| crystal | symmetry | theory | remark | result |
|---|---|---|---|---|
| BaZnOS(110) with a Pd3P2S8(0001) overlayer, lattice match 2 | - | ML-r²SCAN+rVV10 | this method failed a lab check | work of separation 0.3 J/m² |
| (110)-oriented YSb10Ag2 surface | #69 | ML-r²SCAN | - | work function 4.4 eV |